Ca6Pd2Ga (Immm) by ML-r2SCAN -> min. plasma freq. 2.03 eV
Ti17GePt6C10 (P31m, trigonal) by ML-r2SCAN -> min. plasma freq. 1.58 eV
Zn3Ni2Pd3Pt2Au10 (P1, triclinic) by ML-r2SCAN -> min. plasma freq. 4.13 eV
V2PtAl3 (C2/m, monoclinic) by ML-r2SCAN -> min. plasma freq. 1.72 eV
La5B4 (C2/m) by ML-r2SCAN -> min. plasma freq. 2.06 eV
RhBi2PtB (P4/mmm) by ML-r2SCAN -> min. plasma freq. 3.99 eV
InPt8 (I4/mmm, tetragonal) by ML-r2SCAN -> min. plasma freq. 5.95 eV
Rh3Pt2 (R-3m) by ML-r2SCAN -> min. plasma freq. 6.57 eV
Sb2PtSi2 (P4/mbm, tetragonal) by ML-r2SCAN -> min. plasma freq. 2.61 eV
Sb5Co2Pt3 (C2/m, monoclinic) by ML-r2SCAN -> min. plasma freq. 2.87 eV
MnIn2Se2S2 (R3m, rhombohedral) by ML-r2SCAN -> min. plasma freq. 0.39 eV
Ba2RhRu (Amm2, orthorhombic) by ML-r2SCAN -> min. plasma freq. 1.68 eV
BaMg17Ga6BiPd9 (C2/m, monoclinic) by ML-r2SCAN -> min. plasma freq. 2.74 eV
Cr4CoIr3 (I4/mmm, tetragonal) by ML-r2SCAN -> min. plasma freq. 3.74 eV
Ta10Ti5Nb5As12 (P2/m) by ML-r2SCAN -> min. plasma freq. 2.07 eV
Mg2Rh4Zn (Cmmm, orthorhombic) by ML-r2SCAN -> min. plasma freq. 2.69 eV
YAu2W (R-3m, rhombohedral) by ML-r2SCAN -> min. plasma freq. 3.03 eV
BaAu4P3 (P4/mmm, tetragonal) by ML-r2SCAN -> min. plasma freq. 3.50 eV
Ce2Mn4CoNi3 (Fmm2, orthorhombic) by ML-r2SCAN -> min. plasma freq. 1.43 eV
Sr3Pd8Ag (C2/m, monoclinic) by ML-r2SCAN -> min. plasma freq. 2.49 eV
Ti2PtAs2 (P63/mmc) by ML-r2SCAN -> min. plasma freq. 1.92 eV
BaIr2GeCd (I4mm, tetragonal) by ML-r2SCAN -> min. plasma freq. 1.90 eV
ZrTaAs2 (P-6m2, hexagonal) by ML-r2SCAN -> min. plasma freq. 2.99 eV
ZrNbPd2 (P4/mmm, tetragonal) by ML-r2SCAN -> min. plasma freq. 5.31 eV
CrNi9Mg2 (P4/mmm, tetragonal) by ML-r2SCAN -> min. plasma freq. 2.39 eV
Zr4RuS5 (I4mm, tetragonal) by ML-r2SCAN -> min. plasma freq. 1.53 eV
ZrScTaZn (P1, triclinic) by ML-r2SCAN -> min. plasma freq. 1.96 eV
Co4Ni8Pt (C2/m, monoclinic) by ML-r2SCAN -> min. plasma freq. 5.13 eV
SrCaLaAgAu (Pmmn, orthorhombic) by ML-r2SCAN -> min. plasma freq. 2.27 eV
Co4Ni8La (C2/m, monoclinic) by ML-r2SCAN -> min. plasma freq. 3.38 eV
Mn8Pt7Si (I4/mmm) by ML-r2SCAN -> min. plasma freq. 2.12 eV
CaMg2In2 (C2/m, monoclinic) by ML-r2SCAN -> min. plasma freq. 3.87 eV